These calculated values have been blurred a little, so none is exact.

For a system consisting of Bi incorporated on As or P sites at the In0.5Ga0.5As/InP(001) heterojunction interface (1.43×10¹⁴ per cm²), the approximate r2SCAN partition energy (inside In0.5Ga0.5As less inside InP) is -0.2 eV.
If approximate r2SCAN is used for an interstitial Cu atom at the GaP-on-Si(001) interface (1.69×10¹⁴ per cm²), the resulting partition energy (inside GaP less inside Si) is about 0.7 eV.
System: Sc incorporated on Ga or In sites at the In0.25Ga0.75N/GaN(0001) heterojunction interface (2.85×10¹⁴ per cm²) (remark: a nearly equal site gives another shift); functional: approximate r2SCAN; partition energy (inside In0.25Ga0.75N less inside GaN): about -0.08 eV.
Approximate r2SCAN | substitutional Se on Ge or Si sites at the Ge/Si(111) interface (1.95×10¹⁴ per cm²) | partition energy (inside Ge less inside Si) | 0.2 eV
Approximate r2SCAN puts the partition energy (inside Si less inside Si0.75Ge0.25) for Li_i at the Si/Si0.75Ge0.25(001) heterointerface (1.66×10¹⁴ per cm²) (remark: the alloy is an ordered stand-in) at about 0.06 eV.
For an interstitial Cu atom at the Si0.5Ge0.5-on-Si(111) interface (1.95×10¹⁴ per cm²) (remark: another sort of site lies lower; the alloy is an ordered stand-in), the partition energy (inside Si0.5Ge0.5 less inside Si) at the approximate r2SCAN level of theory is about 0.3 eV.
Approximate r2SCAN puts the partition energy (inside In0.5Ga0.5P less inside GaAs) for Al in place of Ga or In at the interface of In0.5Ga0.5P on GaAs(001) (1.56×10¹⁴ per cm²) at about -0.28 eV.
